Machine-learning estimates, not calculations

compound; functional; work of separation [J/m²]
FeRh(100) deposited on Ni3Ge(110); ML-predicted r²SCAN+rVV10; 4.46